Compound	Symmetry	System	Functional	Surface energy γ [J/m2]
orthorhombic Sr2Nb2O5 (strontium niobium oxide)	No. 72	(011) surface	ML-PBEsol	1.24
Y3Cu4	Cmcm	(111) surface	ML-r²SCAN	1.22
monoclinic intermetallic Ni2ZnSn4	No. 12	(20-1) surface	ML-r²SCAN	0.77
trigonal intermetallic RhSn2	No. 164	(0001) surface	ML-r²SCAN+rVV10	0.76
tetragonal ordered ZnTe0.5S0.5	No. 122	(102) surface	ML-r²SCAN	0.39
triclinic La8Ta7PO32	No. 1	(010) surface	ML-r²SCAN	0.91
trigonal KBiSi2O4	No. 164	(01-11) surface	ML-r²SCAN	0.40
monoclinic Na4Be2CuSi6O18·2H2O	No. 15	(100) surface	ML-r²SCAN	0.72
monoclinic Li2In2AlGe2As	No. 9	(21-1) surface	ML-r²SCAN+rVV10	0.84
orthorhombic Ca2Ru5B4 (calcium ruthenium boride)	No. 69	(111) surface	ML-r²SCAN	1.86
tetragonal intermetallic CeTbCu3	No. 119	(103) surface	ML-r²SCAN+rVV10	1.34
HfTi4V6O16	R-3m	(0001) surface	ML-r²SCAN+U	1.50